# Predictions of a model fitted to DFT for possibly hypothetical materials (not first-principles results)

## P42/mnm ZnF2(110) on Pnma BaH2(001)
ML-r²SCAN+rVV10 with HSE06 band edges results
valence band offset Ev(ZnF2) − Ev(BaH2): -3.01 eV